Estimates, from a fitted model

For each compound: ML-estimated E_g [eV]; ML-estimated high-frequency dielectric constant; ML-estimated thermal conductivity κ [W/(m K)]; ML-estimated bulk modulus [GPa]; ML-estimated volume per atom [Å³]
EuV2Ru0.2Bi0.8O8 is 2.39 4.67 2.15 100 13.9
RbGeB3Se7 is 2.23 5.5 1.53 24 24
TmV2AsO8 is 2.55 4.01 3.12 130 12.3
SrN2O5.3S0.7 is 4.58 2.46 1.59 34 13.6
Rb2SnBr5F (Fm-3m, No. 225) is 2.99 3.00 0.57 13 32
In0.96Al0.04N is 1.05 6.8 41.5 130 15.2
Ba2As1.31Sb0.69S5 is 1.90 5.9 0.70 30 27
Sr0.07Pb0.93Se is 0.33 21.3 1.27 51 29
MgCd5O6 is 2.68 4.78 4.61 150 12.6
BaAg2SiS4 is 2.40 5.5 0.54 50 23
S0.99O0.01 is 2.78 4.64 1.93 9 26
Ge(Sc3O5)4 (I23) is 5.82 4.00 5.9 180 11.8
In0.7Al0.3N is 2.01 5.6 21.8 150 13.6
Tl2In2SiO6 is 3.19 4.21 1.74 73 15.7
AgHg2InLi2Te5 is 1.06 8.4 0.55 30 30
AgPCu2S4 is 2.44 7.0 0.81 80 18.7
RbNd0.08Gd0.92S2 (R-3m, No. 166) is 3.72 4.74 1.90 45 28
Nb1.88Ta0.12Bi2BaS9 is 1.23 9.7 0.65 38 24
ZnAgAsS4 (Pna21, No. 33) is 2.09 6.3 0.94 37 22
BCl2Ni2O3Rb is 3.64 2.81 2.88 33 18.0
K3GdAs2Se8 (C2/c, No. 15) is 1.62 5.5 0.78 19 30
La5P2Se9Br3 is 2.15 6.6 0.88 43 28
Gd3ONS2 is 2.66 5.9 2.15 90 19.6
RbGa2CuSe4 is 1.71 5.5 1.06 34 26
Na4Mn(GeSe3)2 is 2.07 5.3 0.95 29 25
BaBiS3 is 1.27 9.1 0.66 41 27
Lu0.8Eu0.2ScFe2O6 is 1.76 5.2 4.10 180 11.0
Hg0.48Zn0.52Se is 0.82 8.3 1.18 56 25
BaPd2S5 is 1.55 7.9 2.23 43 22
K6NiO4 is 1.66 2.91 1.59 37 21
Bi(AgSe)3 is 1.16 11.4 0.241 32 24
K2Mn3P2H2O10 (C2/m, No. 12) is 4.94 2.73 1.81 64 12.2